Machine-learning estimates, not calculations

Calculations on a lattice vacancy next to substitutional B in cubic diamond (carbon) with estimated HSE (remark: shallow levels aren't counted) yield a (-1/-2) double acceptor level above the valence band of 3.28 eV. Calculations on a Na interstitial defect next to Y at the Be position in wurtzite beryllia in P6_3mc with estimated HSE (remark: shallow levels aren't counted) yield a (0/-2) transition level above the valence band of 8.97 eV. With estimated HSE, we obtain for Sc on Hf's site next to interstitial N in monoclinic HfO2 in P21/c (remark: shallow levels aren't counted) a (-2/-4) transition level above the valence band of 3.94 eV. Calculations on a Zr monovacancy next to Na at the Hf position in monoclinic ordered Hf0.5Zr0.5O2 in Pc (long-range-ordered alloy) with ML-estimated HSE (remark: shallow levels aren't counted) yield a (-3/-4) transition level above the valence band of 2.18 eV. With ML-estimated HSE, we obtain for Na at the Al position next to C at the O position in corundum (aluminium oxide) (remark: shallow levels aren't counted) a (+3/+2) triple donor level above the valence band of 1.91 eV. With surrogate HSE, we obtain for a H interstitial defect next to Se at the N position in beta-trisilicon tetranitride (remark: shallow levels aren't counted) a (0/-2) transition level above the valence band of 5.36 eV. Calculations on a Cr interstitial defect next to Be at the Si position in α-quartz silicon dioxide with ML-estimated HSE (remark: shallow levels aren't counted) yield an acceptor ionization energy (0/-1) of 3.8 eV. Calculations on Lu at the Ti position next to Ga at the O position in anatase titania in I4_1/amd with ML-predicted HSE (remark: shallow levels aren't counted) yield a (+4/+2) transition level above the valence band of 2.34 eV. With estimated HSE, we obtain for Sn at the Ga position next to Ba at the Ga position in gallium(III) arsenide (remark: shallow levels aren't counted) a (+2/+1) double donor level above the valence band of 0 eV.